Machine-learning estimates, not calculations

{"compound": "rhombohedral YOF", "system": "Ru_i diffusion, q = 0", "method": "ML-estimated DFT-HSE06", "migration barrier [eV]": 1.56}
{"compound": "cubic Y2O3", "system": "Te_O–S_O center", "method": "estimated DFT-HSE06", "Eb ((S_O–Te_O)^•••• from S_O^•• + Te_O^••, isolated defects minus complex) [eV]": 0.83}
{"compound": "sinoite (Si2N2O)", "system": "W_Si–Na_Si center", "method": "surrogate DFT-HSE06", "Eb ((Na_Si–W_Si)^• from Na_Si′ + W_Si^••, isolated defects minus complex) [eV]": 2.19}
{"compound": "BN", "space_group": "F-43m", "system": "Re on B's site next to interstitial Cr", "method": "estimated DFT-HSE06", "Eb ((Re_B–Cr_i)^••• from Re_B^•• + Cr_i^•, isolated defects minus complex) [eV]": -0.75}
{"compound": "beta-Si3N4", "space_group": "P63/m", "system": "Te on N's site next to Ti on Si's site", "method": "estimated DFT-HSE06", "remark": "shallow levels aren't counted", "(0/-) charge transition level above the VBM [eV]": 4.42}
{"compound": "C", "space_group": "Fd-3m", "system": "Be on C's site next to interstitial Be", "method": "ML-DFT-HSE06", "remark": "shallow levels aren't counted", "(0/-) charge transition level below the CBM [eV]": 3.05}
{"compound": "α-quartz SiO2", "system": "As_O–Al_Si center", "method": "ML-estimated DFT-HSE06", "Eb ((Al_Si–As_O)′ from Al_Si′ + As_O^×, isolated defects minus complex) [eV]": 0.22}
{"compound": "InGaZnO4", "space_group": "#10", "system": "Sc_Zn–P_O center, alloy in an ordered configuration", "method": "ML-DFT-HSE06", "remark": "shallow levels aren't counted", "(6+/4+) charge transition level above the VBM [eV]": 0.81}
{"compound": "wurtzite AlN", "space_group": "P63mc", "system": "As on N's site next to Be on Al's site", "method": "estimated DFT-HSE06", "remark": "shallow levels aren't counted", "(+/0) charge transition level above the VBM [eV]": 1.56}
{"compound": "cubic Sc2O3", "space_group": "Ia-3", "system": "interstitial Cl next to interstitial O", "method": "estimated DFT-HSE06", "remark": "shallow levels aren't counted", "(2-/3-) charge transition level above the VBM [eV]": 4.34}
{"compound": "ceria (CeO2)", "system": "Si_Ce–Mg_Ce center", "method": "ML-estimated DFT-HSE06", "remark": "shallow levels aren't counted", "(+/0) charge transition level above the VBM [eV]": 0.86}
{"compound": "ZrSiO4", "space_group": "I41/amd", "system": "vanadium migration by the interstitial mechanism, zircon-type, charge 0", "method": "ML-predicted DFT-r2SCAN", "migration barrier [eV]": 0.77}
{"compound": "ZB GaAs", "system": "Mn_i–Al_Ga center", "method": "ML-predicted DFT-HSE06", "Eb ((Al_Ga–Mn_i)^× from Al_Ga^× + Mn_i^×, isolated defects minus complex) [eV]": 0.11}
{"compound": "rhombohedral LaAlO3", "space_group": "R-3c", "system": "Sb on La's site next to interstitial Li", "method": "surrogate DFT-HSE06", "Eb (neutral defects, isolated defects minus complex) [eV]": 1.19}
{"compound": "4H-SiC", "system": "S_C–F_C center", "method": "ML-estimated DFT-HSE06", "Eb ((F_C–S_C)^• from F_C^• + S_C^×, isolated defects minus complex) [eV]": 1.61}
{"compound": "Ge-I", "system": "Zn_Ge–Cl_Ge center", "method": "ML-predicted DFT-HSE06", "remark": "shallow levels aren't counted", "(0/-) charge transition level above the VBM [eV]": 0.67}
{"compound": "α-GaN", "system": "S_N–Nb_Ga center", "method": "ML-predicted DFT-HSE06", "Eb ((Nb_Ga–S_N)^••• from Nb_Ga^•• + S_N^•, isolated defects minus complex) [eV]": -1.18}
{"compound": "bixbyite In2O3", "space_group": "Ia-3", "system": "F on O's site next to interstitial Li", "method": "ML-DFT-HSE06", "Eb (Fermi energy at mid-gap, isolated defects minus complex) [eV]": -0.35}
{"compound": "hexagonal La2O3", "space_group": "#164", "system": "S_O–Ge_La center", "method": "ML-predicted DFT-HSE06", "Eb ((Ge_La–S_O)′ from Ge_La′ + S_O^×, isolated defects minus complex) [eV]": 1.13}
{"compound": "TiO2", "space_group": "I41/amd", "system": "Zn migration by the vacancy mechanism, anatase, on Ti's site, paired with a vacancy of Ti, charge -6", "method": "surrogate DFT-r2SCAN", "migration barrier [eV]": 2.05}
{"compound": "wurtzite ZnO", "space_group": "#186", "system": "complex formed by an interstitial vanadium atom and an interstitial K atom", "method": "ML-estimated DFT-HSE06", "Eb ((K_i–vanadium_i)^• from K_i^• + vanadium_i^• + e⁻, isolated defects minus complex) [eV]": -0.29}
{"compound": "ordered Hf0.5Zr0.5O2", "space_group": "#7", "system": "Na_Zr–Mn_Zr center, alloy in an ordered configuration", "method": "ML-estimated DFT-HSE06", "remark": "shallow levels aren't counted", "(0/-) charge transition level above the VBM [eV]": 1.17}
{"compound": "MgO", "space_group": "Fm-3m", "system": "Cr migration by the interstitial mechanism, rock-salt, charge +2", "method": "ML-DFT-r2SCAN", "migration barrier [eV]": 0.7}
{"compound": "hafnon (HfSiO4)", "system": "N_O–K_Si center", "method": "estimated DFT-HSE06", "remark": "shallow levels aren't counted", "(2+/0) charge transition level below the CBM [eV]": 5.18}